Surrogate-model predictions

## Pmmn Cu3Sn(001) on P4/mbm V3B2(110)
surrogate r2SCAN+rVV10 results
work of separation W<sub>sep</sub>: 3.64 J/m2

## Ti<sub>2</sub>AlC(0001) [P6<sub>3</sub>/mmc]/NdAlO<sub>3</sub>(0001) [R-3c]
surrogate r2SCAN+rVV10 results
remark: this method failed a lab check: work of separation
work of separation W<sub>sep</sub>: 2.39 J/m2

## NbN(10-10) [P-6m2]/Co<sub>2</sub>MnGe(111) [Fm-3m]
surrogate r2SCAN+rVV10 results
work of separation W<sub>sep</sub>: 3.04 J/m2

## TiB(210) [Pnma]/Ca<sub>2</sub>PI(10-14) [R-3m]
surrogate r2SCAN+rVV10 results
remark: this method failed a lab check: work of separation
work of separation W<sub>sep</sub>: 1.3 J/m2

## GdAlO<sub>3</sub>(100) [Pnma]/C(110) [Fd-3m]
surrogate r2SCAN+rVV10 results
work of separation W<sub>sep</sub>: 1.68 J/m2

## Cmcm HfSi2(001) on Pnma Ni2Si(101)
surrogate r2SCAN+rVV10 results
work of separation W<sub>sep</sub>: 3.5 J/m2

## Cmcm CaTi2O4(021) on I4/mmm HfH2(112)
surrogate r2SCAN+rVV10 results
work of separation W<sub>sep</sub>: 2.71 J/m2

## Fm-3m AcH2(111) on Fm-3m Fe3Si(111)
surrogate r2SCAN+rVV10 results
work of separation W<sub>sep</sub>: 2.68 J/m2

## Cmce CoGe2(201) on P2/c YTaO4(001)
surrogate r2SCAN+rVV10 results
remark: this method failed a lab check: work of separation
work of separation W<sub>sep</sub>: 0.61 J/m2

## MgTiO<sub>3</sub>(0001) covered by Re(0001)
surrogate r2SCAN+rVV10 results
remark: this method failed a lab check: a work of adhesion's change between two substrates
work of separation W<sub>sep</sub>: 0.94 J/m2

## NbAu<sub>2</sub>(10-10) [P6/mmm]/SrMg<sub>2</sub>N<sub>2</sub>(0001) [P-3m1]
surrogate r2SCAN+rVV10 results
remark: this method failed a lab check: work of separation
work of separation W<sub>sep</sub>: 2.7 J/m2

## Pm-3m BaMoO3(100) on I4/mcm Fe2B(101)
surrogate r2SCAN+rVV10 results
work of separation W<sub>sep</sub>: 2.67 J/m2

## Si<sub>2</sub>CN<sub>4</sub>(100) [Aea2]/La<sub>2</sub>SiO<sub>5</sub>(010) [P2<sub>1</sub>/c]
surrogate r2SCAN+rVV10 results
work of separation W<sub>sep</sub>: 1.53 J/m2

## TiSi(110) covered by Ir(001)
surrogate r2SCAN+rVV10 results
remark: this method has passed no lab check, and failed one on pairs that react
work of separation W<sub>sep</sub>: 4.81 J/m2

## YbIn(111) [Pm-3m]/Li<sub>3</sub>Sb(111) [Fm-3m]
surrogate r2SCAN+rVV10 results
remark: this method failed a lab check: work of separation
work of separation W<sub>sep</sub>: 1.09 J/m2

## NiSi<sub>2</sub>(111) [Fm-3m]/BaPd(010) [Cmcm]
surrogate r2SCAN+rVV10 results
work of separation W<sub>sep</sub>: 1.4 J/m2

## Ag<sub>2</sub>BaSnS<sub>4</sub>(010) [I222]/Ge<sub>2</sub>As<sub>2</sub>Te<sub>5</sub>(0001) [P-3m1]
surrogate r2SCAN+rVV10 results
work of separation W<sub>sep</sub>: 0.29 J/m2

## Ag<sub>2</sub>F(01-11) [P-3m1]/TiO(20-1) [C2/m]
surrogate r2SCAN+rVV10 results
work of separation W<sub>sep</sub>: 2.55 J/m2

## Ccce AuSn4(010) on Pm-3m AuZn(110)
surrogate r2SCAN+rVV10 results
work of separation W<sub>sep</sub>: 1.27 J/m2

## Cu<sub>3</sub>Al(021) [Pmmn]/Cu(111) [Fm-3m]
surrogate r2SCAN+rVV10 results
work of separation W<sub>sep</sub>: 3.38 J/m2

## P-3m1 Pd3P2S8(0001) on P-3m1 SrZn2P2(0001)
surrogate r2SCAN+rVV10 results
work of separation W<sub>sep</sub>: 0.16 J/m2

## ThOSe(001) [P4/nmm]/CuInO<sub>2</sub>(11-20) [R-3m]
surrogate r2SCAN+rVV10 results
work of separation W<sub>sep</sub>: 0.6 J/m2

## ε-TaN-type TaN(10−11) covered by Al(111)
surrogate r2SCAN+rVV10 results
remark: this method has passed no lab check, and failed one on pairs that react
work of separation W<sub>sep</sub>: 2.51 J/m2

## SiO<sub>2</sub>(100) [P4<sub>3</sub>2<sub>1</sub>2]/Bi<sub>2</sub>Te<sub>2</sub>S(0001) [R-3m]
surrogate r2SCAN+rVV10 results
work of separation W<sub>sep</sub>: 0.64 J/m2